Predictions of a model fitted to DFT for known or invented materials (not simulated directly)

ML-DFT (r2SCAN) run on AuGa2 on BP(001) finished: interfacial energy γ = 0.94 J/m2
ML-hybrid DFT (HSE06) run on BaCaO8Sr6 (space group I-4, No. 82) finished: estimated E_g = 4.57 eV
ML-r2SCAN+rVV10 run on 77TeO2–23BaO glass (mol%) (remark: a learned potential made the glass) finished: ΔE_f = -1.54 eV atom⁻¹
ML-r2SCAN+rVV10 run on 57.3TeO2–30.3SiO2–12.4Al2O3 glass (mol%) (remark: a learned potential made the glass) finished: dens. = 4.23 g/cc
ML-DFT (r2SCAN) run on GaPt2Si2 (space group P4/nmm, No. 129), (101)-oriented surface finished: surface energy per unit area = 0.96 J/m2
ML-r2SCAN+rVV10 run on ZrSiSe (001) (P4/nmm)/HgCdTe2 (001) (P-4m2) [zincblende (100)] stack (remark: this method failed a lab check) finished: work of separation = 0.26 J/m2
ML-BEEF-vdW, on RPBE's structures run on PtSn (space group C2/m, No. 12), (100)-oriented surface finished: E_ads(H) from BEEF-vdW = -0.20 eV
ML-r2SCAN+rVV10 run on Si0.54Te0.46O0.898N0.735 glass (remark: a learned potential made the glass) finished: E = 81 GPa